AgZn/N-terminated diamond(001)
functional: ML-r²SCAN with HSE06 band edges
remark: this method failed a lab check
electron barrier: 3.33 eV

HfGa3/GaN(0001)
functional: ML-r²SCAN with HSE06 band edges
remark: this method failed a lab check
electron barrier: 0.37 eV

Pt3In/Ga2AsSb(001)
functional: ML-r²SCAN with HSE06 band edges
remark: this method failed a lab check
electron barrier: 0.21 eV

CaAl2/Si(001), with interfacial Sc
functional: ML-r²SCAN with HSE06 band edges
remark: this method failed a lab check
electron barrier: 0.24 eV

Hf3Ge2/AlN(0001)
functional: ML-r²SCAN with HSE06 band edges
remark: this method failed a lab check
electron barrier: 2.05 eV

ScIn3/diamond(001)
functional: ML-r²SCAN with HSE06 band edges
remark: this method failed a lab check
electron barrier: 4.17 eV

Au3Zn on Si(110), with segregated W
functional: ML-r²SCAN with HSE06 band edges
remark: this method failed a lab check
electron barrier: 0.67 eV

MnB/6H-SiC(0001)
functional: ML-r²SCAN with HSE06 band edges
remark: this method failed a lab check
electron barrier: 0.79 eV

AuPb2/diamond(001)
functional: ML-r²SCAN with HSE06 band edges
remark: this method failed a lab check
electron barrier: 4.34 eV

V2B3/Ga2AsP(110)
functional: ML-r²SCAN with HSE06 band edges
remark: this method failed a lab check
electron barrier: 0.93 eV

TiZn3/diamond(001)
functional: ML-r²SCAN with HSE06 band edges
remark: this method failed a lab check
electron barrier: 3.98 eV

Eu/Ga2AsP(001)
functional: ML-r²SCAN with HSE06 band edges
remark: this method failed a lab check
electron barrier: 0.73 eV

Y3Ge5/BAs(110)
functional: ML-r²SCAN with HSE06 band edges
remark: this method failed a lab check
electron barrier: 1.59 eV

W2B/Si(111), with interfacial La
functional: ML-r²SCAN with HSE06 band edges
remark: this method failed a lab check
electron barrier: 0.32 eV

TaSn2/AlN(000-1)
functional: ML-r²SCAN with HSE06 band edges
remark: this method failed a lab check
electron barrier: 2.92 eV

HfIr3 on In2AsP(001)
functional: ML-r²SCAN with HSE06 band edges
remark: this method failed a lab check
electron barrier: 0.02 eV

Ti/SiGe(110)
functional: ML-r²SCAN with HSE06 band edges
remark: this method failed a lab check
electron barrier: 0.58 eV

PdGa on c-BN(001)
functional: ML-r²SCAN with HSE06 band edges
remark: this method failed a lab check
electron barrier: 3.21 eV

Er on AlGaN2(10-10)
functional: ML-r²SCAN with HSE06 band edges
remark: this method failed a lab check; 4f levels left out
electron barrier: 1.54 eV

YIn on Si(001), with segregated Pd
functional: ML-r²SCAN with HSE06 band edges
remark: this method failed a lab check
electron barrier: 0.26 eV

ScPd/BAs(001)
functional: ML-r²SCAN with HSE06 band edges
remark: this method failed a lab check
electron barrier: 1.06 eV

TiFe2Ga/GaN(0001)
functional: ML-r²SCAN with HSE06 band edges
remark: this method failed a lab check
electron barrier: 0.71 eV

FeCo2Si/4H-SiC(0001)
functional: ML-r²SCAN with HSE06 band edges
remark: this method failed a lab check
electron barrier: 1.37 eV

TaPt3/CdZnTe2(110)
functional: ML-r²SCAN with HSE06 band edges
remark: this method failed a lab check
electron barrier: 0.57 eV